hexagonal ordered Sr2Ca2Si0.5Ge0.5N(10-13) surface [P6_3/mmc, no. 194]
functional: ML-r2SCAN meta-GGA
surface energy per unit area: 0.75 J/m²

FeIrO [Pnma], (001) surface
functional: ML-r2SCAN meta-GGA
surface energy per unit area: 1.04 J/m²